formula; symmetry; system; functional; result
Sc2GaZn3; R-3m; (0001) surface; ML-RPBE; NH adsorption energy using the revised PBE functional of Hammer, Hansen and Nørskov -0.71 eV
SnCo10Ga9; I4/m; (121) surface; ML-r²SCAN; N adsorption energy (r2SCAN) -0.31 eV
GaLa (110); Pm-3m; -; an ML model of the study of adsorption in HSE06+D4 (starting from r²SCAN's structures); ΔE_N* (HSE06+D4) -1.49 eV
YPtIn4; Cmcm; (001) surface; ML-RPBE; OH adsorption energy using the revised PBE functional of Hammer, Hansen and Nørskov -0.99 eV